Learned estimates of DFT results:

Crystal & Symmetry & Theory & Result \\
\hline
Cs₃TlCr₄S₈O₃₂ & #2 & ML-r²SCAN & static dielectric constant 7.1 \\
Pa₂TeO₈ & #12 & ML-r²SCAN & hole mass 1.97 m_e \\